{"formula": "CoAl(110) on Si3N4(10−10) (α-silicon nitride structure)", "xc": "ML-r²SCAN+rVV10 with HSE06 band edges", "electron barrier [eV]": 3.9}
{"formula": "Cu (111)/ThO₂ (111) stack", "xc": "ML-r²SCAN+rVV10 with HSE06 band edges", "electron barrier [eV]": 2.6}
{"formula": "Fe (110)/Si-ended La₂SiO₅ (010) stack", "xc": "ML-r²SCAN+rVV10 with HSE06 band edges", "electron barrier [eV]": 2.0}
{"formula": "RuAl (110)/Li₂CO₃ (001) stack", "xc": "ML-r²SCAN+rVV10 with HSE06 band edges", "electron barrier [eV]": 3.8}
{"formula": "Sn (100)/β-silicon nitride-structured Si₃N₄ (101̄0) stack", "xc": "ML-r²SCAN+rVV10 with HSE06 band edges", "electron barrier [eV]": 3.5}
{"formula": "Ti (0001)/Hf-ended SrHfO₃ (101) stack", "xc": "ML-r²SCAN+rVV10 with HSE06 band edges", "electron barrier [eV]": 1.5}
{"formula": "Ta (110)/LaAlO₃ (112̄0) stack", "xc": "ML-r²SCAN+rVV10 with HSE06 band edges", "electron barrier [eV]": 1.1}
{"formula": "Cr (110)/Sr-ended SrHfO₃ (010) stack", "xc": "ML-r²SCAN+rVV10 with HSE06 band edges", "electron barrier [eV]": 1.8}
{"formula": "Ir (001)/CaMoO₄ (001) stack", "xc": "ML-r²SCAN+rVV10 with HSE06 band edges", "electron barrier [eV]": 1.1}
{"formula": "Ba (110)/CeO₂ (111) stack", "xc": "ML-r²SCAN+rVV10 with HSE06 band edges", "electron barrier [eV]": 0.6}
{"formula": "CuZn (110)/rutile-structured GeO₂ (101) stack", "xc": "ML-r²SCAN+rVV10 with HSE06 band edges", "electron barrier [eV]": 0.6}
{"formula": "Ga (010)/BaF₂ (111) stack", "xc": "ML-r²SCAN+rVV10 with HSE06 band edges", "electron barrier [eV]": 3.3}
{"formula": "CuPd (110)/SrMoO₄ (112) stack", "xc": "ML-r²SCAN+rVV10 with HSE06 band edges", "electron barrier [eV]": 1.4}
{"formula": "Ag(111) on BeO(11−20) (wurtzite structure)", "xc": "ML-r²SCAN+rVV10 with HSE06 band edges", "electron barrier [eV]": 5.0}
{"formula": "Ta (110)/ZnO (101̄0) stack", "xc": "ML-r²SCAN+rVV10 with HSE06 band edges", "electron barrier [eV]": -0.3}
{"formula": "Cr (110)/Na₂O (111) stack", "xc": "ML-r²SCAN+rVV10 with HSE06 band edges", "electron barrier [eV]": 2.5}